Calculated results with some random noise added

[approximate HSE06] monoclinic HfO2, nearest-neighbour configuration of one Mg atom in place of a host Hf atom and the Ta-on-Hf substitution: -1/-2 ionization level above the VBM = 5.05 eV
[approximate r2SCAN] SiC in P63mc, Ge atom at an interstitial site with charge +2, 4H: diffusion barrier (within the (0 0 1) plane) = 1.99 eV